CoCu₇SbRu₃ (0001) surface (space group P3m1, trigonal) by an ML model of the study of adsorption in HSE06 (starting from r²SCAN's structures) → DFT-HSE06 adsorption energy of atomic sulfur -0.80 eV
TiMoC₂ (101̄0) surface (space group P6₃/mmc, hexagonal) by ML-r2SCAN → meta-GGA (r2SCAN) adsorption energy for *O -1.35 eV
KSn₂(PO₄)₃ (32̄1̄2) surface (space group R3̄, rhombohedral) by an ML model of the study of adsorption in HSE06 (starting from r²SCAN's structures) → OH adsorption energy (HSE06) 1.29 eV
SbSiTe₄ (101̄1) surface (space group P3̄, trigonal) by ML-r2SCAN → meta-GGA (r2SCAN) adsorption energy for *H 0.30 eV